Crystal  Space group  Case  Theory  Remark  Result
Pmc21 InGaN2(110) [wurtzite (10-10)] on P4/nmm LaCuOS(001)  -  -  ML-r2SCAN+rVV10  this method failed a lab check  work of separation per unit area 1.7 J/m^2
RbScPt$_4$  R$\bar{3}$m, rhombohedral  -  ML-DFT (PBEsol)  -  shear modulus of elasticity 48 GPa
SrMg$_2$S$_3$  P$\bar{3}$m1, trigonal  lithium incorporated on the strontium sublattice, in the growth regime where the defect forms most readily  ML-r2SCAN with HSE06 band edges  further charges may be stable  E$_{form}$ (E$_F$ at midgap) -0.7 eV
Mo3Si on AlGaN2(0001)  -  -  ML-r2SCAN with HSE06 band edges  this method failed a lab check  n-SBH 1.6 eV
Hf$_3$Ge$_2$/SiGe(001) metal-semiconductor junction  -  -  ML-r2SCAN meta-GGA  -  interfacial energy σ 0.9 J/m^2
La$_4$GaSbO  Cmcm, orthorhombic  -  ML-r2SCAN meta-GGA  -  bare plasma frequency ω$_{pl}$ 2.1 eV
a-Li$_{52}$Se$_{31}$Ti$_{17}$  -  -  ML-r2SCAN+rVV10  a learned potential made the glass  formation energy E$_f$ -1.0 eV/atom
InAsP (P fraction 0.5625)/In$_{0.875}$Al$_{0.125}$As$_{0.5625}$P$_{0.4375}$, (001) orientation, at the in-plane lattice constant of InAs  -  -  ML-HSE06 with spin–orbit coupling  this method failed a lab check  valence band offset (InAs$_{0.4375}$P$_{0.5625}$ relative to In$_{0.875}$Al$_{0.125}$As$_{0.5625}$P$_{0.4375}$) 0.0 eV
Mg$_2$BeO$_3$(101) surface  Pnma, orthorhombic  from the bulk band edges  ML-r2SCAN+rVV10  -  ionization potential (IP) 5.4 eV
Al6Zn3Ga2Ag3Rh2  P-62m  -  ML-r2SCAN meta-GGA  -  shear modulus of elasticity 47 GPa
Zr solute in Ru at 550 K  -  -  ML-r2SCAN meta-GGA  -  grain boundary segregation free energy -0.6 eV
CaMg$_3$In$_3$  Pmmn, orthorhombic  neutral vacancy on the indium sublattice, In-rich chemical potentials  ML-r2SCAN meta-GGA  -  defect formation energy 1.0 eV
Zr$_3$Ga$_2$N(110) surface  P4/mcc, tetragonal  -  ML-r2SCAN meta-GGA  -  E$_{ads}$(O) from r2SCAN -2.6 eV
HfO$_2$/IrZn interface  -  -  ML-r2SCAN meta-GGA  a learned potential made the glass; this method failed a lab check  eWF 4.0 eV
Ti$_5$InAl$_4$  P4/m, tetragonal  -  ML-r2SCAN meta-GGA  -  formation enthalpy -0.4 eV/atom
CaHfO$_3$/Ba$_{0.5}$Pb$_{0.5}$SnO$_3$, (001) orientation, at the in-plane lattice constant of LaInO$_3$  -  -  an ML model of a dielectric-dependent hybrid with spin–orbit coupling  this method failed a lab check  conduction band offset (Ba$_{0.5}$Pb$_{0.5}$SnO$_3$ relative to CaHfO$_3$) -3.2 eV